Machine-learning estimates, not calculations

Task: estimate the estimated HSE06 result for a K dopant on a C site paired with an In dopant on a Si site in 3C-SiC in F-43m.
Answer: binding energy of the complex for (In(Si)–K(C))⁰ from In(Si)⁻¹ + K(C)⁺¹ (positive means attraction) 1.37 eV

Q: What does ML-estimated HSE06 give for I on O's site next to In on Zr's site in monoclinic ZrO2 in P21/c?
A: The binding energy of the complex for (I(O)–In(Zr))⁺² from I(O)⁺³ + In(Zr)⁻¹ (positive means attraction) is 1.35 eV.

Q: What does ML-predicted HSE06 give for a Mn interstitial defect paired with a Sn substitutional in Si (remark: shallow levels aren't counted)?
A: The charge-state transition level (+2/+1) referenced to the VBM is 0.34 eV.

Q: What does ML-predicted HSE06 give for a Cl interstitial defect paired with a Ga dopant on a W site in 2H-WS2?
A: The binding energy of the complex for (Ga(W)–Cl(i))⁻¹ from Ga(W)⁻² + Cl(i)⁺¹ (positive means attraction) is 1.65 eV.

Q: What does ML-estimated HSE06 give for a P dopant on an In site paired with a Hf dopant on a Ga site in InGaZnO4 in P2/m (modeled as an ordered alloy)?
A: The binding energy of the complex for neutral defects (positive means attraction) is 0.39 eV.

Task: estimate the surrogate HSE06 result for an Al vacancy paired with a Re dopant on an Al site in α-Al2O3 in R-3c.
Answer: binding energy of the complex for n-type limit, EF = Ec (positive means attraction) -1.53 eV

Q: What does ML-estimated HSE06 give for a Sc dopant on an Al site paired with a Mn dopant on an Al site in AlN?
A: The binding energy of the complex for (Mn(Al)–Sc(Al))⁻¹ from Mn(Al)⁻¹ + Sc(Al)⁰ (positive means attraction) is 0.07 eV.

Q: What does ML-predicted HSE06 give for a Lu dopant on a Si site paired with a Ge dopant on a Si site in alpha-quartz SiO2 in P3221 (remark: shallow levels aren't counted)?
A: The charge-state transition level (0/-1) referenced to the VBM is 2.02 eV.

Task: estimate the surrogate HSE06 result for interstitial Fe next to interstitial H in monoclinic HfO2 in P21/c (remark: shallow levels aren't counted).
Answer: charge-state transition level (+2/+1) referenced to the VBM 3.14 eV

Task: estimate the surrogate HSE06 result for interstitial F next to interstitial K in bixbyite In2O3 in Ia-3.
Answer: binding energy of the complex for Fermi level at the host's own trapped hole's level (positive means attraction) 0.14 eV

Task: estimate the surrogate HSE06 result for an In dopant on a Ga site paired with a Br dopant on an As site in GaAs.
Answer: binding energy of the complex for neutral defects (positive means attraction) 0.29 eV

Q: What does ML-predicted HSE06 give for migration of the Ta interstitial in zircon-type HfSiO4 (charge state 0)?
A: The migration barrier is 0.78 eV.

Q: What does ML-HSE06 give for N on O's site next to interstitial Co in anatase TiO2 in I41/amd?
A: The binding energy of the complex for EF = Ev + Eg/2 (positive means attraction) is -0.99 eV.

Task: estimate the estimated r2SCAN result for diffusion of Ga-site Zr via Ga vacancies in GaN (charge state -2).
Answer: migration barrier 2.4 eV

Task: estimate the ML-estimated HSE06 result for an Y dopant on a Si site paired with a P dopant on a Si site in β-Si3N4.
Answer: binding energy of the complex for EF = Ev + Eg/2 (positive means attraction) 0.97 eV

Q: What does ML-HSE06 give for a Ge vacancy paired with a C dopant on an O site in quartz-type GeO2?
A: The binding energy of the complex for neutral defects (positive means attraction) is 5.82 eV.